These calculated values have been blurred a little, so none is exact

Within approximate HSE06, the 1NN complex of substitutional Ti on the Hf site with Si substituting for Hf in monoclinic HfO2 is found to have a binding energy of the -1 complex of 0.7 eV. Within approximate HSE06, Zr on the Al site beside a Ti atom occupying an Al site in α-Al2O3 is found to have a +2/+1 thermodynamic level (from VBM) of 3.21 eV.